Estimates, from a fitted model

# ML-estimated volume per atom [Å³]; ML-estimated total thermal conductivity [W/(m K)]
VTa4S8 is 17.77 3.3
F9H6OS is 10.69 1.0
Nd2TlBr7 (Pnma) is 32.1 0.36
Fe2In3 is 18.18 6.5
Rb2HfPd3S6 is 23.7 1.5
Nd6Te4N3Cl is 26.1 1.6
K3Y0.98Ce0.02P2O8 is 14.75 1.9
NaIn3 (Pm-3m, no. 221) is 25.4 59